Approximate values: calculated results with some random noise added.

Property: metastable (1+/0) charge transition level above the VBM; system: strontium incorporated on the hafnium sublattice adjacent to tungsten incorporated on the hafnium sublattice (Sr_{Hf}–W_{Hf}) in monoclinic HfO₂ (P2₁/c, No. 14); approximate HSE06 value: 0.62 eV.
Q: What is the approximate HSE06 metastable (2-/3-) charge transition level above the VBM for lithium incorporated on the gallium sublattice adjacent to lithium incorporated on the gallium sublattice (Li_{Ga}–Li_{Ga}) in monoclinic Ga₂O₃? A: 3.03 eV.
For F on O's site next to F on O's site in Si2N2O (Cmc21), we find the approximate HSE06 metastable (0/1-) charge transition level above the VBM to be 5.7 eV.
For reference, the approximate HSE06 metastable (0/1-) charge transition level above the VBM for aluminum incorporated on the zirconium sublattice adjacent to a hydrogen interstitial defect (Al_{Zr}–Hᵢ) in baddeleyite (ZrO₂) is 5.84 eV.
Density functional theory with approximate HSE06 puts the metastable (0/1-) charge transition level above the VBM for a vacant titanium site (Va_{Ti}) in rutile TiO₂ (P4₂/mnm, No. 136) (remark: sensitive to the host's soft mode; the host may rearrange around v_Ti(0)) at about 0.95 eV.
Estimated metastable (0/1-) charge transition level above the VBM for B on Al's site next to interstitial H in wurtzite AlN (P63mc) (approximate r2SCAN): about 2.8 eV.
For the metastable (7-/8-) charge transition level above the VBM for nitrogen incorporated on the oxygen sublattice adjacent to tantalum incorporated on the hafnium sublattice (N_{O}–Ta_{Hf}) in HfO₂ (Pca2₁, No. 29) (remark: some electrons of N_O–Ta_Hf(-8) may be the host's own; N_O–Ta_Hf(-8) may not be converged), the approximate HSE06 value is 6.3 eV.
